Estimates, from a fitted model

ML-estimated static dielectric constant
Ca5Ta2Nb2O15: 34
BaLa2CuO5 (space group No. 127): 24
In0.77Cu0.23Te: 13
Si3(GaO3)4: 7.3
Er2CuB4S10: 12
Ba2CS3Cl2 (space group No. 127): 9
Cr4Cu3P6S24: 9
Ba0.52Sr0.48TiO3 (space group No. 221): 590
SrSi2(RhO4)2: 7.4
LiCo0.81Ni0.19O2 (space group No. 166): 13
La2Ta2ZnO9 (space group I4/mmm): 30
K3TbTiSb4O12: 16
Na2Ni2C12O21: 4.5
Bi0.43Y0.57VO4: 23
BaCS3: 9